Estimated by a model fitted to DFT

Calculations on Fe on Si's site next to a vacancy of N in beta-Si3N4 (space group P63/m) with ML-HSE06 yield a binding energy (positive if they attract) (Fermi level at mid-gap) of 2.55 eV.